These calculated values have been blurred a little, so none is exact

zinc monoselenide (#216), cobalt diffusing interstitially, zinc-blende, charge state +1, unpaired electrons: 2
functional: approximate r²SCAN
migration barrier (in all three dimensions): 0.4 eV

hafnium zirconate (#7), platinum diffusing interstitially, ordered ferroelectric, charge state +2
functional: approximate HSE
migration barrier (along [1 0 0]): 1.83 eV

Ge (Fd-3m), Si migration by the interstitial mechanism, diamond-cubic, charge 0
functional: approximate r²SCAN
migration barrier (in all three dimensions): 0.15 eV

carbon (#227), diffusion of the O_C-V_C complex, diamond-cubic, charge state -1, unpaired electrons: 3
functional: approximate r²SCAN
remark: The lowest form's or the saddle's largest moves, in the smaller cell and then in HSE06, add up to over 0.8 Å, so HSE06's value is less sure; If the spin changes on the way, to 1 unpaired electrons, the barrier in r2SCAN could be as low as 4.81 eV; If the spin changes on the way, to 1 unpaired electrons, the barrier in HSE06 could be as low as 5.16 eV
migration barrier (in all three dimensions): 4.73 eV